Rough figures, taken from calculations and perturbed at random.

For the maximum saddle-point energy of jumps in which the solute moves for V_{N}-mediated As_{N} diffusion in boron nitride (BN) (P6₃/mmc, hexagonal, q=+1), the approximate HSE06 hybrid DFT value is 3.6 eV.
Here the 3D migration energy E_m (upper bound) for silicon diffusing interstitially in aluminum oxide (Al₂O₃) (C2/m, θ-phase, q=+4) (remark: In r2SCAN a form with the displaced host atom further from the guest, or the host further rearranged, lies up to 0.2 eV below the lowest compact form) is given by approximate r2SCAN meta-GGA as 2.6 eV.
In this work, the energy barrier for three-dimensional migration for V_{Nb}-mediated Sn_{Nb} diffusion in niobium (Nb) (Im3̄m, bcc) at the approximate r2SCAN meta-GGA level is 0.5 eV.
We consider Zn in place of Al or Ga at the interface of Al0.5Ga0.5As on GaAs(001) (1.56×10¹⁴ per cm²), for which the approximate HSE06 hybrid DFT energy at the Ga site in bulk Al₀.₅Ga₀.₅As relative to the main interface site is 0.1 eV.
